Machine-learning estimates, not calculations

Formula	Space group	Case	Functional	Migration barrier [eV]
bixbyite diindium trioxide	Ia-3, no. 206	B_i migration, singly positive	ML-predicted r2SCAN	1.6